Q: What does ML-r2SCAN give for PdCu₅Au₆ (space group Cmmm)?
A: The E_coh per atom is 3.73 eV atom⁻¹.

Q: What does ML-r2SCAN+rVV10 give for Rb₃PbNp₃Se₈ (space group R3̄m)?
A: The E_coh per atom is 4.35 eV atom⁻¹.

Task: estimate the ML-r2SCAN result for BaBiNbO5 (space group P-1).
Answer: E_coh per atom 5.66 eV atom⁻¹

Q: What does ML-r2SCAN give for Bi₂BaMnO₆ (space group P4₂/nmc)?
A: The E_coh per atom is 4.52 eV atom⁻¹.

Task: estimate the ML-r2SCAN result for SrPd₃Si₅ (space group Pmmn).
Answer: E_coh per atom 4.67 eV atom⁻¹

Task: estimate the ML-r2SCAN result for V₄Nb₃Sn (space group Im3̄m).
Answer: E_coh per atom 5.20 eV atom⁻¹

Q: What does ML-r2SCAN give for Mg2Rh3AlAs4 (space group P-4m2)?
A: The E_coh per atom is 4.02 eV atom⁻¹.

Task: estimate the ML-r2SCAN+rVV10 result for Ba4As2I (space group R-3m).
Answer: E_coh per atom 3.79 eV atom⁻¹

Task: estimate the ML-r2SCAN result for Sr5FeSi6O18 (space group P-1).
Answer: E_coh per atom 6.25 eV atom⁻¹

Task: estimate the ML-r2SCAN result for TbPt₂Zn₃ (space group P6̄m2).
Answer: E_coh per atom 4.11 eV atom⁻¹

Task: estimate the ML-r2SCAN result for Li17Si3Ag3Sn3 (space group Amm2).
Answer: E_coh per atom 2.57 eV atom⁻¹

Q: What does ML-r2SCAN give for SeTiNiIn₂ (space group I4̄m2)?
A: The E_coh per atom is 3.80 eV atom⁻¹.

Q: What does ML-r2SCAN give for Cs₂NaGaP₂ (space group Ibam)?
A: The E_coh per atom is 2.66 eV atom⁻¹.

Q: What does ML-r2SCAN give for Zr₃RuSe₈ (space group R3̄m)?
A: The E_coh per atom is 4.83 eV atom⁻¹.

Q: What does ML-r2SCAN give for Ag₄Zn₃(AsO₄)₃Cl (space group P4̄3n)?
A: The E_coh per atom is 3.74 eV atom⁻¹.

Task: estimate the ML-r2SCAN result for CaFeGa₆ (space group P4/mmm).
Answer: E_coh per atom 3.22 eV atom⁻¹

Task: estimate the ML-r2SCAN+rVV10 result for Zn₂PdBi₂ (space group P3m1).
Answer: E_coh per atom 2.66 eV atom⁻¹

Task: estimate the ML-r2SCAN result for Cr₂Zn₃Si₄ (space group C2/m).
Answer: E_coh per atom 3.29 eV atom⁻¹

Q: What does ML-r2SCAN give for ZnCr2O5 (space group Cmcm)?
A: The E_coh per atom is 4.81 eV atom⁻¹.

Q: What does ML-r2SCAN give for Sn₆Ge (space group P4₂/ncm)?
A: The E_coh per atom is 3.25 eV atom⁻¹.

Task: estimate the ML-r2SCAN result for AgGdGe₂₈Te₆Se₂₄ (space group Pm).
Answer: E_coh per atom 3.34 eV atom⁻¹

Task: estimate the ML-r2SCAN+rVV10 result for ScMgAgAs₂ (space group P3m1).
Answer: E_coh per atom 3.83 eV atom⁻¹

Task: estimate the ML-r2SCAN result for BiNdSiS₅ (space group P2/m).
Answer: E_coh per atom 4.40 eV atom⁻¹

Task: estimate the ML-r2SCAN result for ScCo₅Zn₄ (space group P4/mmm).
Answer: E_coh per atom 3.39 eV atom⁻¹